Estimates for ideal, clean interfaces

- AuZn(100) [Pm-3m] grown on GaN(10-10) [P63mc]: surrogate r2SCAN+rVV10 (remark: this method failed a lab check: work of separation) work of separation 2.27 J m⁻²
- Ni3C(01-12) [R-3c] grown on NaH(100) [Fm-3m]: surrogate r2SCAN+rVV10 (remark: this method failed a lab check: work of separation) work of separation 1.94 J m⁻²
- Pm-3m ScAl3(110) on Fm-3m TaC(100): surrogate r2SCAN+rVV10 work of separation 1.9 J m⁻²
- Pb(111) on BeAl2O4(101) (olivine structure): surrogate r2SCAN+rVV10 (remark: this method failed a lab check: a work of adhesion's change between two substrates) work of separation 0.68 J m⁻²
- SrZnO2(001) [Pnma] grown on C(111) [Fd-3m]: surrogate r2SCAN+rVV10 work of separation 3.14 J m⁻²
- Mg(10-11) [P63/mmc] grown on TiSe(10-10) [P63/mmc]: surrogate r2SCAN+rVV10 work of separation 0.96 J m⁻²
- Pnma TiB(210) on Pmn21 Te2SO7(010): surrogate r2SCAN+rVV10 (remark: this method failed a lab check: work of separation) work of separation 0.91 J m⁻²
- TaN(11-20) [P-6m2] grown on Y3Ge5(010) [Fdd2]: surrogate r2SCAN+rVV10 work of separation 2.73 J m⁻²
- TiSe2(0001) [P-3m1] grown on Li3P(0001) [P63/mmc]: surrogate r2SCAN+rVV10 (remark: this method failed a lab check: work of separation) work of separation 0.63 J m⁻²
- Y2BiO2(103) [I4/mmm] grown on LaCuO2(01-12) [R-3m]: surrogate r2SCAN+rVV10 (remark: this method failed a lab check: work of separation) work of separation 1.1 J m⁻²
- V3Si(100) [Pm-3n] grown on TaC(100) [Fm-3m]: surrogate r2SCAN+rVV10 work of separation 3.93 J m⁻²
- TaP(001) [I41md] grown on In2S3(001) [I41/amd]: surrogate r2SCAN+rVV10 (remark: this method failed a lab check: work of separation) work of separation 2.79 J m⁻²
- PdAs2(100) [Pa-3] grown on NbO(100) [Pm-3m]: surrogate r2SCAN+rVV10 work of separation 3.12 J m⁻²
- HoTl(111) [Pm-3m] grown on Pt2Si3(0001) [P63/mmc]: surrogate r2SCAN+rVV10 work of separation 2.81 J m⁻²
- ZrTe3(001) [P21/m] grown on Rb2O(110) [Fm-3m]: surrogate r2SCAN+rVV10 (remark: this method failed a lab check: work of separation) work of separation 0.61 J m⁻²
- Pm-3n Mo3Si(100) on C2/m TaTe2(20-1): surrogate r2SCAN+rVV10 work of separation 1.7 J m⁻²